Task: estimate the ML-r2SCAN meta-GGA result for the (201) surface plane of In1 Mg5 Sb4 [Cm, No. 8].
Answer: surface formation energy 0.38 J m⁻²

Q: What does ML-GW (G0W0@HSE06) give for As2P2Se3O3 [P-1]?
A: The estimated E$_{g}$ is 3.53 eV.

Task: estimate the ML-r²SCAN+U result for Cr2V2O7 [P-1].
Answer: enthalpy of formation -2.42 eV per atom

Q: What does ML-r2SCAN meta-GGA give for Ni1 Pd2 Y3 [I2$_{1}$3, No. 199]?
A: The estimated E$_{g}$ is 0.00 eV.

Task: estimate the ML-r²SCAN+rVV10 result for the (31$\bar{2}$) surface plane of Ba2 Bi3 Ca2 [C2/m, No. 12].
Answer: surface formation energy 0.56 J m⁻²

Q: What does ML-r²SCAN+rVV10 with HSE06 band edges give for Fm-3m PbF2(111) on P63/mmc Li3P(0001)?
A: The VBM of the film relative to the substrate is -3.42 eV.

Task: estimate the ML-r²SCAN+U result for GeWO4 [Cmcm] (remark: without LO-TO splitting).
Answer: maximum zone-center phonon frequency (no LO-TO splitting) 919 cm^-1

Task: estimate the ML-r²SCAN+rVV10 result for Dy1 H1 S1 [P$\bar{6}$m2, No. 187].
Answer: enthalpy of formation -1.85 eV per atom